Surrogate-model predictions

Within ML-HSE06 hybrid DFT, P on Hf's site next to interstitial Li in monoclinic HfO2 in P21/c is found to have an association energy (positive if bound) for EF = Ev + Eg/2 of 0.53 eV.